Surrogate-model predictions

The Sr_Zr–Ta_Zr pair in baddeleyite (zirconia) was studied in ML-estimated HSE06 hybrid DFT, where its binding energy of the complex (Sr_Zr (q = 0) + Ta_Zr (q = +1) -> (Sr_Zr–Ta_Zr) (q = +1), positive = bound) equals 0.13 eV.